Estimates, from a fitted model

Columns: ML-estimated formation enthalpy [eV/atom]; ML-estimated microhardness [gigapascals]; ML-estimated volume per atom [Å^3]; ML-estimated modulus of rigidity [GPa]
Sn2Y3Na2Sb3As2 -0.8, 2.82, 27, 24
dithallium triselenide -0.23, 0.60, 28, 9
SeBr5N3O4 -0.04, 0.77, 23, 5.3
lutetium sesquiselenide -2.0, 2.87, 27, 29
HfGa0.62Zn2.38 -0.37, 4.86, 16.3, 62
Cd2Si 0.02, 3.05, 22, 33
Mn6N5 (C2/m) -0.43, 9.3, 9.7, 100
AgIn -0.07, 0.97, 20, 18
hafnium(IV) bromide -1.6, 0.69, 33, 6.7
magnesium fluosilicate -3.7, 3.67, 11.5, 41
Ir3SnSe8 -0.45, 4.47, 21, 43
VTlO2 -1.9, 4.27, 14.6, 34
SrH4I2O2 -1.4, 0.96, 18.1, 10
SrFeSiO4F -2.9, 7.1, 12.1, 53
CdSeO4 -1.1, 2.59, 13.4, 27
FeSeF -1.3, 3.01, 16.4, 27
Cu3AuSe2 (I4132) -0.17, 1.34, 17.5, 19
RbIPbBr2 -1.3, 0.413, 38, 7.4
Bi1.17Sb0.83Pt -0.41, 5.5, 24, 45
GdSBr -2.3, 1.77, 28, 18
PrSCl -2.6, 1.97, 24, 32
LaAl0.1Ni4.9 -0.27, 4.94, 14.4, 60
Cr3K3N4 -0.55, 6.0, 16.1, 36
FeGa2 -0.16, 4.76, 13.7, 63
In2Rh (P21/c) -0.42, 4.14, 19.5, 49
Mo3Cr 0.01, 3.69, 14.7, 120
SGe2 -0.24, 1.98, 21, 23
Yb3Sn -0.54, 1.11, 32, 21
Ge2Co -0.14, 6.7, 14.4, 68
ErV2 0.01, 3.20, 18.8, 26
TlNaS -0.76, 0.461, 26, 10
Se2Sb -0.21, 0.94, 27, 14